A fitted model's guesses for possibly hypothetical materials.

Crystal  Space group  System  Method  Remark  Result
LaMn2AlGaBO10  #14  -  ML-r²SCAN+U and HSE06  -  total (electronic + ionic) dielectric constant 15.5
PbZrSi3O9  P-6c2  -  ML-r2SCAN  -  ε∞ 3.26
interface between Cu3Au(111) and Y2Si2O7(110)  -  -  ML-r²SCAN+rVV10 with HSE06 band edges  -  ΦBn 2.74 eV
HfFePdAl  F-43m  (110) surface  ML-r2SCAN  -  r²SCAN adsorption energy of O -2.41 eV
Li3Sc2In2AgCl12  #12  -  ML-r²SCAN+rVV10  -  effective mass of electrons 3.5 m_e
Hf7SiO16  #225  -  ML-HSE06  -  estimated energy gap 5.38 eV
amorphous Al-Hf-Ta-O (cation ratio Al:Hf:Ta = 42:34:24)  -  -  ML-r2SCAN  a learned potential made the glass  static dielectric constant 14.5
interface of Pb0.5Sr0.5HfO3 with BaTi0.75Sn0.25O3 on AgNbO3(001)  -  -  an ML model of a dielectric-dependent hybrid + SOC  this method failed a lab check  conduction band offset of BaSn0.25Ti0.75O3 with respect to Sr0.5Pb0.5HfO3 -1.34 eV
a-Y0.9Ge0.1O2.05 on GaN  -  -  ML-r²SCAN with hybrid band edges  a learned potential made the glass; this method failed a lab check  electron injection barrier 1.63 eV
amorphous Ge-Ti-Y-O (cation ratio Ge:Ti:Y = 72:18:10)  -  -  ML-r2SCAN  a learned potential made the glass  estimated energy gap including band tails 3.48 eV
Pd5B2/ZnTe(001) stack  -  -  ML-r2SCAN  -  interface energy 0.72 J/m²
Zn0.125Cd0.875Se/In0.25Ga0.75Sb on InP(001)  -  -  ML-HSE06 + SOC  this method failed a lab check  conduction band offset of In0.25Ga0.75Sb with respect to Zn0.125Cd0.875Se 0.68 eV